Output of a DFT surrogate for materials that may not exist (not calculations)

According to ML-DFT-r2SCAN, aluminum containing dissolved calcium at 650 kelvin has a Gibbs free energy of grain boundary segregation of -1.08 eV.

According to ML-r2SCAN+rVV10, AlSb(111)B with a Ta2N(0001) overlayer (remark: this method failed a lab check) has an ideal work of separation (W_sep) of 3.25 J/m².

At the ML-r2SCAN, quasi-harmonic to first order level, GaGd3O6 [Cmc2_1, #36] shows a mean linear thermal expansion coefficient at room temperature from r2SCAN of 8.5 ppm/K.

According to ML-r2SCAN and r2SCAN+rVV10, CH4GaN3 [P2_1/c, #14] has an ε_inf of 2.96.